Estimates from a network trained on simulations for known or invented materials (not calculations)

We ran ML-r²SCAN+rVV10 with HSE06 band edges on F on Se's site in Ag3CuSe2 [I4132] (in the growth that favours it most) (remark: further charges may be stable) and found that its defect formation energy at mid-gap is 1.11 eV.

When S_N in BN [P6_3/mmc] (in the growth that favours it most) is calculated with ML-r²SCAN+rVV10 with HSE06 band edges (remark: further charges may be stable), the defect formation energy at mid-gap is 2.90 eV.

When Co on Mg's site in BaSr2MgSi2O8 [P-3m1] (in the growth that favours it most) is calculated with ML-r²SCAN with HSE06 band edges (remark: further charges may be stable), the defect formation energy at mid-gap is 0.35 eV.

We ran an ML model of the study of a defect (r²SCAN, against HSE06's band edges) on Ni_Cu in wurtzite-stannite Cu2ZnSiS4 (remark: further charges may be stable) and found that its defect formation energy for a midgap Fermi level, minimized over the allowed atomic chemical potentials is 0.68 eV.

We ran ML-r²SCAN with HSE06 band edges on Si_P in CdP4 [P2_1/c] (in the growth that favours it most) (remark: further charges may be stable) and found that its defect formation energy at mid-gap is 0.42 eV.

We ran ML-r²SCAN with HSE06 band edges on N_O in Mg3TeO6 [R-3] (in the growth that favours it most) (remark: further charges may be stable) and found that its defect formation energy at mid-gap is 4.42 eV.

We ran ML-r²SCAN+rVV10 with HSE06 band edges on Fe_Cu in Cu6NbVTe8 [P-42m] (in the growth that favours it most) (remark: further charges may be stable) and found that its defect formation energy at mid-gap is 0.66 eV.

When S_Te in Ag2SnTe2S [Cmc2_1] (in the growth that favours it most) is calculated with ML-r²SCAN+rVV10 with HSE06 band edges (remark: further charges may be stable), the defect formation energy at mid-gap is 0.08 eV.

When As on F's site in BaZnAsF [P4/nmm] (in the growth that favours it most) is calculated with ML-r²SCAN with HSE06 band edges (remark: further charges may be stable), the defect formation energy at mid-gap is 3.36 eV.

When Cl_O in C9H8Br2O3 [P2_1] (in the growth that favours it most) is calculated with ML-r²SCAN with HSE06 band edges (remark: further charges may be stable), the defect formation energy at mid-gap is 2.06 eV.

We ran an ML model of the study of a defect (r²SCAN, against HSE06's band edges) on S_i in Ba2Y2O5 [C2/m] (remark: further charges may be stable) and found that its defect formation energy for a midgap Fermi level, minimized over the allowed atomic chemical potentials is 3.09 eV.

We ran an ML model of the study of a defect (r²SCAN, against HSE06's band edges) on Hf_Ta in Zn4Ta2O9 [P-3c1] (remark: further charges may be stable) and found that its defect formation energy for a midgap Fermi level, minimized over the allowed atomic chemical potentials is 0.17 eV.

We ran ML-r²SCAN with HSE06 band edges on H_i in FeAsO3 [C2/m] (in the growth that favours it most) (remark: further charges may be stable) and found that its defect formation energy at mid-gap is 1.10 eV.

We ran ML-r²SCAN with HSE06 band edges on F_O in KPO3 [P2_1/c] (in the growth that favours it most) (remark: further charges may be stable) and found that its defect formation energy at mid-gap is 0.85 eV.

We ran ML-r²SCAN with HSE06 band edges on V_Ca in Ca2La3Ta3Ni4O18 [R3] (in the growth that favours it most) (remark: further charges may be stable) and found that its defect formation energy at mid-gap is 0.04 eV.

We ran ML-r²SCAN with HSE06 band edges on H_i in RbInTeSe [Fmmm] (in the growth that favours it most) (remark: further charges may be stable) and found that its defect formation energy at mid-gap is 1.67 eV.